* tetragonal TiTaPt₄Zn₂ (P4/mmm), (111) face: ML-r2SCAN meta-GGA E_vac − EF 4.5 eV